# Output of a DFT surrogate for known or invented materials (not simulated directly)

With ML-HSE06 with spin–orbit coupling, we obtain for the junction between GaP₀.₁₂₅As₀.₈₇₅ and Cd₀.₃₁₂₅Mg₀.₆₈₇₅S₀.₉₃₇₅Se₀.₀₆₂₅ on ZnSe(001) (remark: this method failed a lab check) a conduction band offset ΔEc (positive if lower in GaAs₀.₈₇₅P₀.₁₂₅) of 0.02 eV. Calculations on Fe₀.₆₁Ga₀.₂₄P₀.₁₅ metallic glass with ML-r2SCAN meta-GGA (remark: a learned potential made the glass) yield a formation energy of -0.06 eV per atom. Calculations on a (011̄5)-oriented CaW₆Se₈ surface [R3̄, no. 148] with ML-RPBE yield a RPBE adsorption energy of O of 0.20 eV. With ML-r2SCAN+rVV10, we obtain for Li₃La₆Ag₉Ge₂BiSe₉ [P4/nmm, no. 129] a formation energy per atom of -1.20 eV per atom. Calculations on ordered Cs₀.₅Rb₀.₅CaSb [P1̄, no. 2] with ML-r2SCAN+rVV10 yield a formation energy per atom of -0.97 eV per atom. With ML-r2SCAN meta-GGA, we obtain for LuCu2Cr [Immm] a resistivity ρ at 300 K of 33.8 μΩ-cm. With ML-r2SCAN+rVV10, we obtain for a film of TiAlN₂ (001) (P4/mmm) [rock salt (100)] on Y₂O₃ (110) (Ia3̄) (remark: this method failed a lab check) a work of interfacial separation of 1.51 J m⁻². Calculations on a (103)-oriented Mg₃ZnPd₄Rh₆W₃ surface [I4/mmm, no. 139] with ML-r2SCAN meta-GGA yield a γ_surf of 2.11 J m⁻². With ML-r2SCAN with HSE06 band edges, we obtain for the H interstitial in BaAl₂(P₂O₇)₂ [P1̄, no. 2] (under the most favorable growth conditions for the defect) (remark: further charges may be stable) a defect formation energy E^f for a mid-gap Fermi level of 1.77 eV. Calculations on amorphous As27Ge3Sb70 with ML-r2SCAN+rVV10 (remark: a learned potential made the glass) yield a density of 5.90 g/cc. With ML-r2SCAN+rVV10 with HSE06 band edges, we obtain for NbIr (110) (P4/mmm)/ZrO₂ (001) (P4₂/nmc) (remark: this method failed a lab check) an electron barrier height of 1.18 eV. With ML-r2SCAN meta-GGA, we obtain for a (101̄2)-oriented Tl₂SrO₂ surface [P6₃/mmc, no. 194] an ionization potential of 4.11 eV. Calculations on Sr₄O₄S₃ [Amm2, no. 38] with ML-r2SCAN meta-GGA yield a r2SCAN-calculated ε_inf of 3.91. With ML-r2SCAN+rVV10 with HSE06 band edges, we obtain for monolayer BiOI on As(0001) (remark: this method failed a lab check) an electron barrier height of -0.18 eV. With ML-r2SCAN with HSE06's shift, we obtain for amorphous boron silicon oxynitride (B₀.₆₃Si₀.₃₇O₁.₄₂₁N₀.₁₇₆) (remark: a learned potential made the glass; this method failed a lab check) a predicted Tauc gap of 6.08 eV. With ML-r2SCAN+rVV10, we obtain for amorphous niobium barium oxynitride (Nb₀.₇₂Ba₀.₂₈O₀.₉₉₇N₀.₇₂₂) (remark: a learned potential made the glass) a formation energy of -2.28 eV per atom.